{"compound": "Mg14Ga4Bi6P3N5", "space_group": "P2/m", "method": "ML-r²SCAN+rVV10", "energy of formation [eV per atom]": -0.60}